Crystal, Theory, Remark, Result
IrSb₃ (110) on a monoclinic Ga₂O₃ (100) substrate, ML-r2SCAN+rVV10 with HSE06 band edges, -, CBM of IrSb₃ relative to Ga₂O₃ 0.2 eV
Ba₃SiO₅ (110) on a NiPS₃ (001) substrate, ML-r2SCAN+rVV10 with HSE06 band edges, -, CBM of Ba₃SiO₅ relative to NiPS₃ 3.4 eV
F-43m SiC(110) on Pnma BaSi2O5(100), ML-r2SCAN+rVV10 with HSE06 band edges, -, CBM of SiC relative to BaSi₂O₅ -2.4 eV
AgAlTe₂ (101) on a Li₃As (101̄0) substrate, ML-r2SCAN+rVV10 with HSE06 band edges, -, CBM of AgAlTe₂ relative to Li₃As 0.2 eV
"R-3c AlF3(0001) on P42/mnm MgI2(101), fit 4", ML-r2SCAN+rVV10 with HSE06 band edges, -, CBM of AlF₃ relative to MgI₂ 0.9 eV
YNiSb (110) on a PbF₂ (110) substrate, ML-r2SCAN+rVV10 with HSE06 band edges, -, CBM of YNiSb relative to PbF₂ -0.9 eV
TiS₃ (001) on a tetragonal GeO₂ (100) substrate, ML-r2SCAN+rVV10 with HSE06 band edges, -, CBM of TiS₃ relative to GeO₂ 0.8 eV
PbS (100) on a tetragonal GeO₂ (110) substrate, ML-r2SCAN+rVV10 with HSE06 band edges, -, CBM of PbS relative to GeO₂ 0.5 eV
"Si₃Ge (210) [diamond structure (310)] on a trigonal SiO₂ (101̄1) substrate, lattice match 2", ML-r2SCAN+rVV10 with HSE06 band edges, -, CBM of Si₃Ge relative to SiO₂ -2.8 eV
P63mc CdBr2(0001) on R-3m Sr3V2O8(0001), ML-r2SCAN+rVV10 with HSE06 band edges, -, CBM of CdBr₂ relative to Sr₃V₂O₈ -3.7 eV
Cu₂SiSe₃ (010) on a TeO₃ (011̄2) substrate, ML-r2SCAN+rVV10 with HSE06 band edges, -, CBM of Cu₂SiSe₃ relative to TeO₃ 1.0 eV
orthorhombic CaI₂ (001) on a GeSb₂Te₄ (0001) substrate, ML-r2SCAN+rVV10 with HSE06 band edges, -, CBM of CaI₂ relative to GeSb₂Te₄ 2.1 eV
Cs₂TeCl₆ (100) on a rhombohedral Al₂O₃ (0001) substrate, ML-r2SCAN+rVV10 with HSE06 band edges, -, CBM of Cs₂TeCl₆ relative to Al₂O₃ -4.4 eV
P-3m1 HfS2(0001) on C2/c GdNbO4(010), ML-r2SCAN+rVV10 with HSE06 band edges, 4f levels left out, CBM of HfS₂ relative to GdNbO₄ -2.0 eV
"rhombohedral MoS₂ (0001) on a SrAl₄O₇ (110) substrate, lattice match 2", ML-r2SCAN+rVV10 with HSE06 band edges, -, CBM of MoS₂ relative to SrAl₄O₇ -3.3 eV
GaP (111)B on a KZnF₃ (100) substrate, ML-r2SCAN+rVV10 with HSE06 band edges, -, CBM of GaP relative to KZnF₃ -1.1 eV
TlBiS₂ (011̄2) on a Zn₃Mo₂O₉ (001) substrate, ML-r2SCAN+rVV10 with HSE06 band edges, -, CBM of TlBiS₂ relative to Zn₃Mo₂O₉ -1.7 eV
P4/n SrBr2(001) on I-42d CuInSe2(110), ML-r2SCAN+rVV10 with HSE06 band edges, -, CBM of SrBr₂ relative to CuInSe₂ 2.6 eV
Cm B4C(010) on Im-3 IrSb3(110), ML-r2SCAN+rVV10 with HSE06 band edges, -, CBM of B₄C relative to IrSb₃ 1.5 eV
ZrSe₂ (0001) on a GaS (0001) substrate, ML-r2SCAN+rVV10 with HSE06 band edges, -, CBM of ZrSe₂ relative to GaS -1.3 eV
BaSrTi₂O₆ (100) [perovskite (110)] on a Si₃Ge (112) [diamond structure (110)] substrate, ML-r2SCAN+rVV10 with HSE06 band edges, -, CBM of BaSrTi₂O₆ relative to Si₃Ge -0.8 eV
Cmcm BaZnOS(110) on Fm-3m Rb2O(110), ML-r2SCAN+rVV10 with HSE06 band edges, -, CBM of BaZnOS relative to Rb₂O 0.3 eV
SrIn₂O₄ (001) on a Ho₂O₂Se (011̄1) substrate, ML-r2SCAN+rVV10 with HSE06 band edges, 4f levels left out, CBM of SrIn₂O₄ relative to Ho₂O₂Se -1.7 eV
SrO (100) on a MgBe₂N₂ (101̄1) substrate, ML-r2SCAN+rVV10 with HSE06 band edges, -, CBM of SrO relative to MgBe₂N₂ -2.4 eV
R-3m GeSb2Te4(0001) on I-42m Cu2CdSiTe4(103), ML-r2SCAN+rVV10 with HSE06 band edges, -, CBM of GeSb₂Te₄ relative to Cu₂CdSiTe₄ -0.8 eV
Ag₂SiO₃ (001) on an In₂O₃ (110) substrate, ML-r2SCAN+rVV10 with HSE06 band edges, -, CBM of Ag₂SiO₃ relative to In₂O₃ 0.6 eV
"F-43m TbNiSb(110) on P42/mnm SnO2(100), fit 3", ML-r2SCAN+rVV10 with HSE06 band edges, 4f levels left out, CBM of TbNiSb relative to SnO₂ 0.9 eV
AlP (110) on a Na₃As (0001) substrate, ML-r2SCAN+rVV10 with HSE06 band edges, -, CBM of AlP relative to Na₃As 0.1 eV
I41/a BaAu2O4(100) on R-3m UO2F2(0001), ML-r2SCAN+rVV10 with HSE06 band edges, -, CBM of BaAu₂O₄ relative to UO₂F₂ 0.6 eV
F-43m AlP(100) on P21/c Ag2SiS3(10-1), ML-r2SCAN+rVV10 with HSE06 band edges, -, CBM of AlP relative to Ag₂SiS₃ -0.1 eV
CeO₂ (110) on a KHoS₂ (101̄1) substrate, ML-r2SCAN+rVV10 with HSE06 band edges, 4f levels left out, CBM of CeO₂ relative to KHoS₂ -0.9 eV
hexagonal MoTe₂ (0001) on a Bi₂Te₃ (0001) substrate, ML-r2SCAN+rVV10 with HSE06 band edges, -, CBM of MoTe₂ relative to Bi₂Te₃ 1.1 eV